Estimates from a network trained on simulations for known or invented materials.

Calculations on WNi$_{14}$In (space group P4/mmm, tetragonal) with ML-r²SCAN yield a plasma frequency ω$_p$ of 2.7 eV.
With ML-r2SCAN+rVV10, we obtain for the V-terminated 211 MAX-structured V$_2$AlC(0001)/Cu$_3$Au(111) interface (remark: this method failed a lab check) a work of separation of 4.2 J/m2.